Learned estimates of DFT results for known or invented materials.

[ML-r²SCAN] ScCu/diamond(001) interface: specific interfacial energy = 2.28 J/m^2
[ML-r²SCAN] ZrH on AlGaAs2(001): specific interfacial energy = -0.30 J/m^2
[ML-r²SCAN] V3B2 on AlAs(001): specific interfacial energy = 1.74 J/m^2
[ML-r²SCAN] VNi3 on α-Ga2O3(11-20): specific interfacial energy = -0.05 J/m^2
[ML-r²SCAN] LuB2/Si(110) interface: specific interfacial energy = 1.18 J/m^2
[ML-r²SCAN] Rh2Si/InP(001) interface: specific interfacial energy = 0.78 J/m^2
[ML-r²SCAN] HfSi2/InGaP2(001) interface: specific interfacial energy = -0.09 J/m^2
[ML-r²SCAN] Mg2Cu on BP(001): specific interfacial energy = 0.77 J/m^2
[ML-r²SCAN] Cr3Si/CdS(10-10) interface: specific interfacial energy = 1.77 J/m^2
[ML-r²SCAN] PtSn2/In2AsP(001) interface: specific interfacial energy = 0.75 J/m^2
[ML-r²SCAN] LaRh3 on AlGaAs2(001): specific interfacial energy = -0.37 J/m^2
[ML-r²SCAN] TiS/GaAs(001) interface: specific interfacial energy = 0.85 J/m^2
[ML-r²SCAN] TiAl on ZnTe(001): specific interfacial energy = 0.66 J/m^2
[ML-r²SCAN] Pt2Ga3/GaP(001) interface: specific interfacial energy = 0.97 J/m^2
[ML-r²SCAN] PtZn/CdS(10-10) interface: specific interfacial energy = 0.97 J/m^2
[ML-r²SCAN] CoSn2/AlGaAs2(001) interface: specific interfacial energy = 0.73 J/m^2
[ML-r²SCAN] Er5Si3/Si(110) interface: specific interfacial energy = 0.62 J/m^2
[ML-r²SCAN] NbO on AlSb(110): specific interfacial energy = -0.64 J/m^2
[ML-r²SCAN] Ta2AlC/diamond(111) interface: specific interfacial energy = 2.51 J/m^2
[ML-r²SCAN] AuSn/CdZnTe2(001) interface: specific interfacial energy = 0.53 J/m^2
[ML-r²SCAN] NbMnGe/H-terminated diamond(111) interface: specific interfacial energy = 1.21 J/m^2
[ML-r²SCAN] ScCu2Ga/c-BN(110) interface: specific interfacial energy = 2.84 J/m^2
[ML-r²SCAN] CaAl2/Ge(001) interface: specific interfacial energy = 0.14 J/m^2
[ML-r²SCAN] PdSi on ZnO(0001): specific interfacial energy = -0.50 J/m^2